# Learned estimates of DFT results for possibly hypothetical materials

At the ML-r²SCAN level, magnesium gadolinium oxide (Mg<sub>2</sub>GdO<sub>4</sub>) (space group C2) (remark: without LO-TO splitting) shows a highest optical phonon frequency at Γ of 678 cm-1.

At the ML-r2SCAN+rVV10 level, a (010) slab of strontium peroxide (SrO<sub>2</sub>) (space group Cmmm) shows a valence band maximum below the vacuum level of 4.54 eV.

According to ML-r²SCAN, zirconium zinc antimonide (Zr<sub>5</sub>ZnSb<sub>3</sub>) (space group P6<sub>3</sub>/mcm) has a predicted band gap of 0.00 eV.

At the ML-r²SCAN level, Sc in Pt at 650 K shows a Gibbs free energy of grain boundary segregation of -0.14 eV.

According to ML-r²SCAN, C<sub>13</sub>H<sub>18</sub>N<sub>2</sub>O<sub>5</sub> (space group P2<sub>1</sub>) (temp. 300 K) has an isotopically pure lattice thermal conductivity of 1.23 W/m·K.

According to ML-r2SCAN+U, magnesium manganese oxide (Mg<sub>7</sub>Mn<sub>5</sub>O<sub>12</sub>) (space group P3m1) has a modulus of rigidity of 96 GPa.

According to ML-r2SCAN+rVV10, cesium dichloroiodide (CsICl<sub>2</sub>) (space group P2<sub>1</sub>/c) has an electron effective mass m* of 3.6 m_0.

According to ML-r2SCAN on a learned potential's paths, Fe migration by the vacancy mechanism in FePa(PO4)2 (space group P-1) (charge: 2, path: the easiest) has an activation barrier for hopping of 1.49 eV.

According to ML-r²SCAN, a neutral Sc vacancy in ScZrCl2 (space group I41/amd) (Sc-rich) has an E<sub>f</sub> of 1.17 eV.

At the ML-r2SCAN+rVV10 level, R-3m RbTmS<sub>2</sub> (10-14) covered by P-4m2 CdZnTe<sub>2</sub> (112) [zincblende (110)] (remark: this method failed a lab check) shows a work per unit area to separate the interface into two free surfaces of 0.37 J/m^2.

At the ML-r²SCAN level, niobium dioxyfluoride (NbO<sub>2</sub>F) (space group Imma) shows an electron effective mass m* of 0.54 m_0.

According to ML-r2SCAN+U, lead iron vanadium oxide (PbFeV<sub>5</sub>O<sub>11</sub>) (space group Cmc2<sub>1</sub>) has an electron effective mass m* of 16.5 m_0.